AgMg<sub>2</sub>P<sub>2</sub>O<sub>8</sub> (310) surface in I4cm, tetragonal, from the bulk band edges | ML-HSE06 | ionization potential 8.35 eV
BeO (0001)A/tetragonal GeO<sub>2</sub> (100) stack, coincidence cell 2 | ML-r2SCAN+rVV10 with HSE06 band edges | valence offset (film less substrate) -0.20 eV